These notes report only estimates from a machine-learned model of what the named methods would give, not calculations or measurements. Some random noise has been added.

Q: What is the ML-r2SCAN energy of segregation (dopant at the optimal interface site minus dopant in the semiconductor) for a single Sc interstitial placed at the Y3Si5 (AlB2 type with ordered vacancies)-on-Ge(110) interface (remark: an idealized interface)? A: -2.7 eV.
The short answer is that the ML-r2SCAN segregation energy (negative when the best interface site is more stable than a site inside the semiconductor) for the Bi_Si substitutional defect at the YIn3/Si(110) interface (remark: an idealized interface) is -1.9 eV.
Estimated interface segregation energy for substitutional As on the Ge site at the junction of NbGe2 and Ge(110) (remark: an idealized interface) (ML-r2SCAN): about -1.11 eV.
ML-r2SCAN bulk-to-interface segregation energy for the Cu interstitial at the HfN/Si(110) interface (remark: an idealized interface): -1.89 eV.
For one F atom in an interstitial position at the SiGe(001) face beneath a layer of LaSi (FeB type) (remark: an idealized interface), the ML-r2SCAN segregation energy (energy change on moving the dopant from inside the semiconductor to its most stable interface site) is about -2.5 eV.
If you need the minimum segregation energy (interface minus semiconductor interior, at the most favourable site) for Be on a host lattice site at the Si(110) face beneath a layer of Er (remark: an idealized interface), ML-r2SCAN gives -3.1 eV.
Estimated minimum segregation energy (interface minus semiconductor interior, at the most favourable site) for the Nb_i defect at the interface that Ge(001) forms with Y3Si5 (remark: an idealized interface) (ML-r2SCAN): -2.4 eV.
ML-r2SCAN segregation energy (final minus initial energy as the dopant leaves the semiconductor interior for the best interface site) for Sb occupying one Si site at an interface site in the Sr/SiGe(001) stack (remark: an idealized interface): -2.4 eV.
Result for Al occupying one Si site located at the Si(111)/ZrAs (relaxed from COD 9008970) boundary (remark: an idealized interface), ML-r2SCAN level, best-site segregation energy: -1.36 eV.
We consider Na at an interstitial site at the junction of CoSi2 and Si(111) (remark: an idealized interface), for which the ML-r2SCAN segregation energy (dopant energy at the best interface site minus that inside the semiconductor) is about -0.42 eV.
